Predictions of a model fitted to DFT for real and hypothetical materials (not simulated directly):

| formula | functional | remark | Schottky barrier to the conduction band [eV] |
|---|---|---|---|
| Pbcn W2C(101) on P63mc BeO(10-10) | ML-r2SCAN+rVV10 with HSE06 band edges | this method failed a lab check | 4.9 |